Estimated by a model fitted to DFT

La2O3 (P-3m1), vacancy-mediated phosphorus diffusion, hexagonal, on O's site, paired with a vacancy of O, charge +3; estimated r2SCAN; rate-limiting migration barrier: 1.41 eV